Compound; Symmetry; Method; Free-carrier plasma frequency [eV]
Hf2Bi3; C2/m, monoclinic; ML-r²SCAN; 2.89
VAg2Pt6; Fmmm, orthorhombic; ML-r²SCAN; 4.38
La4NiHf; P21/m, monoclinic; ML-r²SCAN; 2.31
Nb4FeGa; P4/mcc, tetragonal; ML-r²SCAN; 2.23
Ru8Ir; I4/mmm, tetragonal; ML-r²SCAN; 7.72
Hf3Nb2In2Ru; P-6m2, hexagonal; ML-r²SCAN; 3.13
Ni15Ca4Ga; P4/mmm, tetragonal; ML-r²SCAN; 3.08
Zr7Sc2Nb3CrN11; R-3m, rhombohedral; ML-r²SCAN; 3.53
ScPTe; Imm2, orthorhombic; ML-r²SCAN+rVV10; 2.49
VMn2As4; R-3m, rhombohedral; ML-r²SCAN; 3.24
Mg3AsAg; P-1, triclinic; ML-r²SCAN+rVV10; 3.68
Y2CuZn; P4/mmm, tetragonal; ML-r²SCAN; 4.31